A fitted model's guesses.

[ML-r2SCAN+rVV10 with HSE06 band edges] orthorhombic Zn2SnO4 (100) [spinel (110)] contacted by Mn5Si3-type Y5Si3 (10-10) (remark: this method failed a lab check): Schottky barrier height for electrons = -0.18 eV
[ML-r2SCAN+rVV10 with HSE06 band edges] orthorhombic Bi2TeO6 (010) contacted by β-Co (100) (remark: this method failed a lab check): Schottky barrier height for electrons = 0.34 eV